Estimated by a model fitted to DFT

Crystal  Space group  System  Method  Remark  Result
quartz (SiO2)  P3_221  phosphorus-copper pair (P_Si–Cu_i)  ML-predicted HSE  shallow levels aren't counted  (2+/3+) level relative to the valence band maximum 0.64 eV
o-HfO2  Pca2_1  calcium-magnesium pair (Ca_Hf–Mg_Hf)  ML-predicted HSE  shallow levels aren't counted  (2−/0) level relative to the valence band maximum 1.33 eV
monoclinic ZrO2  P21/c  N on O's site next to Na on Zr's site  estimated HSE  shallow levels aren't counted  acceptor ionization energy (−/0) 2.32 eV
diamond cubic Si  -  germanium-molybdenum pair (Ge_Si–Mo_Si)  ML-estimated HSE  shallow levels aren't counted  (+/2+) level relative to the valence band maximum 0.54 eV